Surrogate-model predictions for possibly hypothetical materials (not simulated directly).

[ML-r2SCAN+rVV10 with HSE06 band edges] CdTe(110) (F-43m)/CdSe(110) (F-43m) heterostructure: barrier height for holes going from CdTe to CdSe = 0.55 eV
[ML-r2SCAN meta-GGA] Y3GaS6 (I4/mmm): enthalpy of formation = -1.96 eV/atom